| Compound | Symmetry | Theory | ρλ along the most favorable axis [×10⁻¹⁶ Ω m²] |
|---|---|---|---|
| Sc2Nb3Zn3 | Pmmm | ML-r²SCAN | 12.5 |
| Sr2GaCu2 | C2/m | ML-r²SCAN | 16.1 |
| Mn5Cu4Al | P4/mmm | ML-r²SCAN | 11.5 |
| Hf3Ni2Pd3 | P-62m | ML-r²SCAN | 11.4 |
| Sc2Ga3SiAgPt | Cm | ML-r²SCAN | 15.2 |
| La6Ge2Hg3Te | C2/m | ML-r2SCAN+rVV10 | 34.6 |
| ZrGa6Ni3P4Pd2 | Pmc21 | ML-r²SCAN | 17.4 |
| ZnCoSi2Ni5Rh | P-42m | ML-r²SCAN | 12.9 |
| La6Y2ZnIn8Ni3 | Pm | ML-r²SCAN | 21.3 |
| Ti3Zr2In3 | Pmmm | ML-r²SCAN | 19.9 |
| InV2ZnSb2 | P-3m1 | ML-r²SCAN | 27.5 |
| Ni2PtAu | P4/mmm | ML-r²SCAN | 7.3 |
| Tm2Co2Sn | P4/mbm | ML-r²SCAN | 17.6 |
| YAg3Ga2 | Cmmm | ML-r²SCAN | 11.7 |
| VTaGa2 | P4/mmm | ML-r²SCAN | 12.0 |
| CaAl3Cu2Au2 | P-31m | ML-r²SCAN | 10.4 |
| YNi5Ga2 | Immm | ML-r²SCAN | 10.6 |
| Y5Pd4Ge | P4/mmm | ML-r²SCAN | 12.2 |
| Ti6CoBi2 | P-62m | ML-r²SCAN | 15.9 |
| Sr3Y3ScK8 | R-3m | ML-r²SCAN | 44.9 |
| Ti6Ir3Rh8W16 | C2/m | ML-r²SCAN | 12.1 |
| Te4HfNb3N8 | R-3m | ML-r²SCAN | 19.0 |
| Ni14Bi9Pd7 | Fdd2 | ML-r²SCAN | 16.5 |
| MnMoPd4 | Pmmm | ML-r²SCAN | 9.5 |
| La2Y3GaGe4 | P-4m2 | ML-r²SCAN | 23.4 |
| La5YS6 | C2/m | ML-r²SCAN | 12.8 |
| CoAuTe4 | P2/c | ML-r2SCAN+rVV10 | 45.6 |
| Ba9Al12Zn3Au8 | Cmmm | ML-r²SCAN | 20.5 |
| YTiAs | Pnma | ML-r²SCAN | 48.9 |
| YIr | P63/mmc | ML-r²SCAN | 12.9 |
| Mn2Cu | P-1 | ML-r²SCAN | 14.8 |
| HfCo3Zn9 | C2/m | ML-r²SCAN | 15.8 |